Estimates, from a fitted model

For each compound: ML-estimated dielectric constant ε_∞; ML-estimated highest phonon frequency [cm⁻¹]; ML-estimated thermal conductivity [W/(m K)]
I4/mmm Ge0.9Sn0.1F4, 1.88, 801, 2.7
La4O12Si3, 3.55, 967, 3.1
Pnnm Ba2Ga6O11, 3.29, 837, 3.3
Lu2NiSe4, 8.8, 232, 1.5
P2_1/c As2MnO8Zn2, 2.99, 904, 2.4
Br4Pt, 5.8, 250, 1.4
Br3GaI3Li3, 3.44, 371, 0.68
NiP2S5, 6.8, 625, 5.5
F16Mo2NiSr, 2.31, 787, 1.2
LaO4Sb, 3.84, 752, 3.8
Co2Cs2F13HfRb, 2.16, 629, 1.0
GaP0.9Nb0.1, 10.1, 406, 10
P2_1/c C2S5, 4.34, 1485, 3.8
P6_3mc Al0.9In0.1N, 4.34, 801, 19
LiO5SbSi, 2.98, 1057, 4.7
R-3m Fe12Se22Sr2Zn2, 11.7, 286, 2.0